This document contains no calculations or measurements, only machine-learned estimates of what each named method would give. Some random noise has been added.

Within the ML-HSE06 approximation, the total association energy (energy released when the vacancy and all dopants come together, all species neutral) for the vacancy-dopant cluster SnSiV in germanium takes the value 0.90 eV.
Note on a complex of an extra Cl atom between lattice sites and the P-on-Ge substitution at nearest-neighbour separation in Ge: binding energy (neutral pair relative to its separate neutral parts, positive if bound) with ML-HSE06 is 0.52 eV.
Here the interface segregation energy for the S_Si substitutional defect at the junction of PtSn4 (relaxed from COD 1522862) and SiGe(110) (remark: an idealized interface) is given by ML-r2SCAN as -2.13 eV.
When an extra Nb atom between lattice sites placed at the amorphous TaYO4-on-Si(001) interface (remark: an idealized interface; a learned potential made the glass) is treated with ML-r2SCAN, the bulk-to-interface transfer energy (dopant energy at the best interface site minus that in the semiconductor) is -0.1 eV.
The table lists the ML-HSE06 incremental interstitial binding energy for a vacancy with four Bi on neighbouring lattice sites in Si (Fd-3m) after capturing vanadium at an interstitial site (remark: all defects neutral) as about 1.05 eV.
For reference, the ML-HSE06 neutral complex binding energy for Ge substituting for Si adjacent to a single Mg atom replacing Si in Si (Fd-3m) is about 0.3 eV.
Method: ML-HSE06; property: defect binding energy (pair and separate parts all uncharged, positive means bound); structure: an empty Al lattice site in the first coordination shell of one Na atom in place of a host Al atom in Al2O3 (C2/m); value: 1.27 eV.
Using ML-r2SCAN+rVV10, we find that the relaxed work of separation (cost per unit area of detaching the film, with the impurity on the more favourable face) for a film of In(101) on rock salt-type LiF(001) with F at an areal density of 9.0 nm^-2 at the interface (remark: this method failed a lab check: a work of adhesion's change between two substrates) is 0.4 J/m².
We report the ML-HSE06 pairing energy (isolated neutral defects minus neutral pair, positive if bound) for the F_Mo substitutional defect and substitutional Mn on the Te site side by side in monolayer MoTe2 as 3.5 eV.
For a pair of adjacent defects in cuprite Cu2O comprising Bi occupying one O site and Bi substituting for O, we find the ML-HSE06 neutral binding energy (referenced to the two isolated neutral defects, positive if pairing is favoured) to be -0.1 eV.
Note on Mn at an interstitial site and the P-on-O substitution in adjacent positions in the SnO2 lattice: association energy (energy released on pairing, with all species neutral) with ML-HSE06 is 2.5 eV.
The ML-r2SCAN functional places the segregation energy per atom (most stable interface position minus a position inside the semiconductor) for an extra Ni atom between lattice sites at the ZrB12/Si(110) interface (remark: an idealized interface) at about -0.8 eV.
Q: What is the ML-HSE06 pair binding energy for substitutional Te paired with the Zn_i defect at nearest-neighbour distance in germanium (remark: all defects neutral)? A: 0.5 eV.
The ML-HSE06 number for the binding energy (energy released when two neutral defects form a neutral pair) of S at a site normally held by As and the F_i defect side by side in In0.5Ga0.5As, with In and Ga in alternate (001) planes (the real alloy is mostly random) is about 1.4 eV.
For a substitutional Cl atom directly beside one Cr atom in an interstitial position in silicon, the neutral complex binding energy at the ML-HSE06 level of theory is 2.0 eV.
Method: ML-r2SCAN+rVV10; property: relaxed work of separation; structure: a film of CuAu(101) on SiC(10-10) (4H structure) with 7.3 S atoms per square nanometre at the interface (remark: this method failed its lab check); value: 0.8 J/m².
System: one Cr atom in an interstitial position at the interface of CoSi2 on Si(111) (remark: an idealized interface); functional: ML-r2SCAN; minimum segregation energy (interface minus semiconductor interior, at the most favourable site): -3.2 eV.
